Estimates for ideal, clean interfaces

ML-estimated r2SCAN+rVV10 predicts that the Fm3̄m Al(110)/P6₃/mmc TlInS₂(101̄2) interface (remark: this method failed a lab check: work of separation) has a work per unit area to separate the interface into two free surfaces of 0.98 J/m².